The ML-estimated band gap of CsClO2F2 is 7.20 electronvolts (room temperature).

Chapter 3 focuses on Cs3Co2H9, with an ML-estimated atomic volume of 17.73 Å³.

Thanks — so Ag4W3C3Se4S3O10 has an ML-estimated volume per atom of 19.38 Å³, right?

Subject: Cl6NaNdRb2 ML-estimated formation enthalpy
Hi, the value is -2.43 eV/atom.

Reminder to self: ML-estimated average atomic volume of Bi2P3S9 = 24.0 Å^3.

The ML-estimated band-gap energy of PbSn0.74Sb1.26Se4 is on the order of 1.14 eV.

The ML-estimated refractive index n of CaTi2B2O8 (Pnma) is generally given as 2.00.

We note that Li2Sr0.7Ba0.3Ge has an ML-estimated modulus of rigidity of 19.3 GPa.

The room-temperature ML-estimated elastic modulus E in Bi2Si2O7 is 130 GPa.

// CsTl0.9Cl2.82F0.18 (Fm-3m, cubic): ML-estimated band gap is 2.7 eV

Working with Ba9Ta2MnCr2O21? Remember its ML-estimated refractive index n is 1.97.

The room-temperature ML-estimated room-temperature thermal conductivity of Fe2S1.5O1.5 is 10.4 W/(m K).

Product: Nb3.24Co9.76
ML-estimated Knoop hardness: 9 gigapascals

One useful number: Ti3Sb7 has an ML-estimated C11 of 168 GPa.

Mg0.96Li0.04 | ML-estimated Young's modulus | 45.7 gigapascals

RbP has an ML-estimated formation enthalpy of -0.49 eV/atom.